A fitted model's guesses (not simulated directly)

Y2IrO5 in #19 (T = 300 K) was studied in ML-r2SCAN, where its isotope-pure lattice thermal conductivity (LTC) equals 4.5 W m⁻¹ K⁻¹.
Within ML-r2SCAN+rVV10, ordered Ba0.25Ca0.75S in #123 (T = 300 K) is found to have an isotope-pure lattice thermal conductivity (LTC) of 5.0 W m⁻¹ K⁻¹.
Mg3O2Se in #9 was studied in ML-r2SCAN+rVV10, where its isotopically pure average lattice thermal conductivity at room temperature (r2SCAN, BTE) equals 12.1 W m⁻¹ K⁻¹.
Ta2FeNiSn2 in I-42d (temperature: 300) was studied in ML-r2SCAN, where its isotopically pure average lattice thermal conductivity at room temperature (r2SCAN, BTE) equals 15.6 W m⁻¹ K⁻¹.
Within ML-r2SCAN, Y3Sc2Al3O12 garnet is found to have an isotopically pure average lattice thermal conductivity at room temperature (r2SCAN, BTE) of 6.6 W m⁻¹ K⁻¹.
Within ML-r2SCAN, Ni2Mo3O8 in #186 (temperature: 300) is found to have an isotopically pure average lattice thermal conductivity at room temperature (r2SCAN, BTE) of 15.0 W m⁻¹ K⁻¹.
Within ML-r2SCAN, Co2GaSbO6 in #146 (T = 300 K) is found to have an isotope-pure lattice thermal conductivity (LTC) of 11.3 W m⁻¹ K⁻¹.
Within ML-r2SCAN, ordered Sr1.5Ca0.5HfPtO6 in #9 (T = 300 K) is found to have an isotope-pure lattice thermal conductivity (LTC) of 3.21 W m⁻¹ K⁻¹.
Bi4B6O15 in C2/c (at 300 K) was studied in ML-r2SCAN, where its isotope-pure lattice thermal conductivity (LTC) equals 1.89 W m⁻¹ K⁻¹.
Within ML-r2SCAN+U, BaSr2Sc2O6 in #139 (T = 300 K) is found to have an isotope-pure lattice thermal conductivity (LTC) of 3.6 W m⁻¹ K⁻¹.
Within ML-r2SCAN, BeScAlTiO6 in P41 is found to have an isotopically pure average lattice thermal conductivity at room temperature (r2SCAN, BTE) of 10.0 W m⁻¹ K⁻¹.
MgGeN2 in #26 was studied in ML-r2SCAN+rVV10, where its isotopically pure average lattice thermal conductivity at room temperature (r2SCAN, BTE) equals 97 W m⁻¹ K⁻¹.
Sr2Ta2O7 in C2/m (at 300 K) was studied in ML-r2SCAN, where its isotope-pure lattice thermal conductivity (LTC) equals 3.8 W m⁻¹ K⁻¹.
RbCuCl3 in Pbcn (at 300 K) was studied in ML-r2SCAN+rVV10, where its isotope-pure lattice thermal conductivity (LTC) equals 0.67 W m⁻¹ K⁻¹.
Within ML-r2SCAN, K2BaGe4B14N14 in #143 (T = 300 K) is found to have an isotope-pure lattice thermal conductivity (LTC) of 24.2 W m⁻¹ K⁻¹.
MgMnGeO4 in #146 (T = 300 K) was studied in ML-r2SCAN+U, where its isotope-pure lattice thermal conductivity (LTC) equals 8.9 W m⁻¹ K⁻¹.
Li3CoN2 in Ibam (at 300 K) was studied in ML-r2SCAN, where its isotope-pure lattice thermal conductivity (LTC) equals 10.5 W m⁻¹ K⁻¹.
Within ML-r2SCAN+rVV10, Cd4SbAsCl2 in #122 is found to have an isotopically pure average lattice thermal conductivity at room temperature (r2SCAN, BTE) of 0.74 W m⁻¹ K⁻¹.
RaGe2O5 in #62 was studied in ML-r2SCAN, where its isotopically pure average lattice thermal conductivity at room temperature (r2SCAN, BTE) equals 2.52 W m⁻¹ K⁻¹.
ZnIn2SSe3 in #1 (T = 300 K) was studied in ML-r2SCAN+rVV10, where its isotope-pure lattice thermal conductivity (LTC) equals 5.7 W m⁻¹ K⁻¹.
Within ML-r2SCAN, AgAu3Sc4O8 in #166 (T = 300 K) is found to have an isotope-pure lattice thermal conductivity (LTC) of 10.5 W m⁻¹ K⁻¹.
Within ML-r2SCAN+U, LaMgFe2O6 in P1 (at 300 K) is found to have an isotope-pure lattice thermal conductivity (LTC) of 3.6 W m⁻¹ K⁻¹.
ZnInAlAs2Se in #8 (temperature: 300) was studied in ML-r2SCAN, where its isotopically pure average lattice thermal conductivity at room temperature (r2SCAN, BTE) equals 10.9 W m⁻¹ K⁻¹.
Gd2TaAg7S9 in Cc (temperature: 300) was studied in ML-r2SCAN, where its isotopically pure average lattice thermal conductivity at room temperature (r2SCAN, BTE) equals 0.35 W m⁻¹ K⁻¹.
CeGeO4 in #141 was studied in ML-r2SCAN, where its isotopically pure average lattice thermal conductivity at room temperature (r2SCAN, BTE) equals 9.4 W m⁻¹ K⁻¹.
KZnGaTe3 in #8 was studied in ML-r2SCAN+rVV10, where its isotopically pure average lattice thermal conductivity at room temperature (r2SCAN, BTE) equals 1.15 W m⁻¹ K⁻¹.
Within ML-r2SCAN+rVV10, CdIn4HgS8 in Fd-3m (temperature: 300) is found to have an isotopically pure average lattice thermal conductivity at room temperature (r2SCAN, BTE) of 2.06 W m⁻¹ K⁻¹.
Within ML-r2SCAN, Np2PtSe2O6 in #84 (T = 300 K) is found to have an isotope-pure lattice thermal conductivity (LTC) of 4.8 W m⁻¹ K⁻¹.
Within ML-r2SCAN+rVV10, TaOF3 in #63 (T = 300 K) is found to have an isotope-pure lattice thermal conductivity (LTC) of 5.8 W m⁻¹ K⁻¹.
Pu2W2S3O9 in #121 (T = 300 K) was studied in ML-r2SCAN+U, where its isotope-pure lattice thermal conductivity (LTC) equals 2.33 W m⁻¹ K⁻¹.
KCsAgP7 in #19 (temperature: 300) was studied in ML-r2SCAN, where its isotopically pure average lattice thermal conductivity at room temperature (r2SCAN, BTE) equals 0.33 W m⁻¹ K⁻¹.
AgMg2GaTe4 in #121 (T = 300 K) was studied in ML-r2SCAN+rVV10, where its isotope-pure lattice thermal conductivity (LTC) equals 2.69 W m⁻¹ K⁻¹.